Neural-network predictions (not calculations).

## In0.625Al0.375As0.75Sb0.25/InxGa1−xAs (x = 0.6875) heterostructure, (001) orientation, at the in-plane lattice constant of InP
ML-HSE06 + spin-orbit coupling results
remark: this method failed a lab check
Ec(second layer) - Ec(first layer): -0.5 eV

## In0.125Al0.75Ga0.125N/In0.0625Al0.6875Ga0.25N heterostructure, (10−10) orientation, at the in-plane lattice constant of In0.1875Al0.8125N
ML-HSE06 + spin-orbit coupling results
remark: this method failed a lab check
Ec(second layer) - Ec(first layer): 0.1 eV

## GaAs1−xPx (x = 0.6875)/InP heterostructure, (110) orientation, at the in-plane lattice constant of Al0.25Ga0.75P
ML-HSE06 + spin-orbit coupling results
remark: this method failed a lab check
Ec(second layer) - Ec(first layer): -0.7 eV

## In0.0625Ga0.9375As0.75Sb0.25/InxAl1−xAs (x = 0.75) heterostructure, (001) orientation, at the in-plane lattice constant of In0.375Al0.625As
ML-HSE06 + spin-orbit coupling results
remark: this method failed a lab check
Ec(second layer) - Ec(first layer): -0.1 eV

## GaAs0.3125Sb0.6875/In0.1875Al0.0625Ga0.75As0.75Sb0.25 on GaSb(001)
ML-HSE06 + spin-orbit coupling results
remark: this method failed a lab check
Ec(second layer) - Ec(first layer): -0.2 eV

## InxGa1−xP (x = 0.0625)/ZnS1−xTex (x = 0.375) heterostructure, (001) orientation, at the in-plane lattice constant of GaAs
ML-HSE06 + spin-orbit coupling results
remark: this method failed a lab check
Ec(second layer) - Ec(first layer): 0.2 eV

## GaSb/In0.25Al0.25Ga0.5As heterostructure, (001) orientation, at the in-plane lattice constant of In0.75Al0.25As
ML-HSE06 + spin-orbit coupling results
remark: this method failed a lab check
Ec(second layer) - Ec(first layer): -0.6 eV

## In0.125Al0.375Ga0.5As0.125Sb0.875/In0.4375Al0.5625As0.875Sb0.125 on AlSb(001)
ML-HSE06 + spin-orbit coupling results
remark: this method failed a lab check
Ec(second layer) - Ec(first layer): -0.4 eV

## Hg0.5625Cd0.0625Mg0.375Te/InSb on CdTe(110)
ML-HSE06 + spin-orbit coupling results
remark: this method failed a lab check
Ec(second layer) - Ec(first layer): -0.2 eV

## Al0.6875Ga0.3125As0.1875Sb0.8125/In0.5625Ga0.4375As on InAs(001)
ML-HSE06 + spin-orbit coupling results
remark: this method failed a lab check
Ec(second layer) - Ec(first layer): -1.2 eV

## InxGa1−xAs (x = 0.6875)/AlxGa1−xAs (x = 0.25) heterostructure, (001) orientation, at the in-plane lattice constant of GaAs
ML-HSE06 + spin-orbit coupling results
remark: this method failed a lab check
Ec(second layer) - Ec(first layer): 0.7 eV

## MgS0.3125Se0.6875/GaP0.25Sb0.75 on Zn0.25Cd0.75Se(001)
ML-HSE06 + spin-orbit coupling results
remark: this method failed a lab check
Ec(second layer) - Ec(first layer): -0.4 eV